ML estimates for known or invented materials:

Crystal	Space group	Functional	Vibrational Helmholtz energy A_vib at 100 K [meV/atom]
InSc	P4/nmm	ML-r2SCAN	19.8
CsRbTmScO4	P1, no. 1	ML-r2SCAN+rVV10	44.0
GdMnPSe	P4/nmm, no. 129	ML-r2SCAN	27.3
Sc2SeS2	Immm, no. 71	ML-r2SCAN+rVV10	35.8
NdRh3P	Pm-3m	ML-r2SCAN	25.6
Sr2Ca2SbAsO	I4mm, no. 107	ML-r2SCAN+rVV10	26.0
Sr2ZrSn2O8	C2/m, no. 12	ML-r2SCAN+U	59.0
ordered Hf3Al0.5In0.5C	P4mm, no. 99	ML-r2SCAN	37.2